Surrogate-model predictions

Formula; Method; Remark; Result
Pnma SrRuO3(100) on I-42d CuGaSe2(110); ML-r2SCAN+rVV10; this method failed a lab check: work of separation; ideal work of separation (W_sep) 1.37 J/m2
Pa-3 RuTe2(110) on Pnnm OsSb2(110); ML-r2SCAN+rVV10; -; ideal work of separation (W_sep) 1.69 J/m2
NbP (101)/CaCrO4 (110); ML-r2SCAN+rVV10; this method failed a lab check: work of separation; ideal work of separation (W_sep) 1.14 J/m2
Ir2P (111)/Zr3AlN (001); ML-r2SCAN+rVV10; -; ideal work of separation (W_sep) 4.06 J/m2
Cmcm SrSn(010) on R-3m Bi4Te3(10-14); ML-r2SCAN+rVV10; this method failed a lab check: work of separation; ideal work of separation (W_sep) 0.95 J/m2
Co2MnGa (110)/V3B2 (100); ML-r2SCAN+rVV10; -; ideal work of separation (W_sep) 4.91 J/m2
MnTe (10-10)/SrZn2As2 (10-11); ML-r2SCAN+rVV10; -; ideal work of separation (W_sep) 0.37 J/m2
ZrSi2 (001)/Ag (100); ML-r2SCAN+rVV10; -; ideal work of separation (W_sep) 2.09 J/m2
Zr5Ge3 (10-10)/Ti5Se4 (100); ML-r2SCAN+rVV10; -; ideal work of separation (W_sep) 1.69 J/m2
Al (111)/CuAu (001); ML-r2SCAN+rVV10; -; ideal work of separation (W_sep) 3.1 J/m2
ThCu2P2 (0001)/BeTe (111)A; ML-r2SCAN+rVV10; -; ideal work of separation (W_sep) 1 J/m2
P21/c MoO2(10-1) on Pnma LaInO3(110); ML-r2SCAN+rVV10; this method failed a lab check: work of separation; ideal work of separation (W_sep) 1.3 J/m2
MoP (10-11)/TiO (201); ML-r2SCAN+rVV10; -; ideal work of separation (W_sep) 2.75 J/m2
I4/mcm Zr2Ni(110) on I4/mmm Mn3Ga(001); ML-r2SCAN+rVV10; -; ideal work of separation (W_sep) 3.47 J/m2
HoTl (100)/hexagonal YSi2 (10-10); ML-r2SCAN+rVV10; -; ideal work of separation (W_sep) 2.61 J/m2
R-3m Sr2NBr(10-14) on P42/mnm MgSb2O6(101); ML-r2SCAN+rVV10; -; ideal work of separation (W_sep) 1.45 J/m2
Au (111)/Ta-terminated Ta2AlC (0001) (211 MAX type) interface; ML-r2SCAN+rVV10; this method has passed no lab check, and failed one on pairs that react; separation work 3.98 J/m2
Mo (110)/Zn (0001); ML-r2SCAN+rVV10; -; ideal work of separation (W_sep) 3.11 J/m2
Ta2GaC (0001)/HgIn (11-20); ML-r2SCAN+rVV10; -; ideal work of separation (W_sep) 2.75 J/m2
Pt2Ge (10-10)/SrAu2O4 (112); ML-r2SCAN+rVV10; this method failed a lab check: work of separation; ideal work of separation (W_sep) 2.61 J/m2
Cmc21 Ge2ON2(010) on P2/c InTaO4(010); ML-r2SCAN+rVV10; -; ideal work of separation (W_sep) 2.07 J/m2
Fm-3m ScSb(100) on P-3m1 Co2AlSi2(01-11); ML-r2SCAN+rVV10; -; ideal work of separation (W_sep) 1.64 J/m2
Ta (110)/Sr2SnS4 (010); ML-r2SCAN+rVV10; this method failed a lab check: work of separation; ideal work of separation (W_sep) 1.94 J/m2
VN (100)/Co2MnSi (110); ML-r2SCAN+rVV10; -; ideal work of separation (W_sep) 2.39 J/m2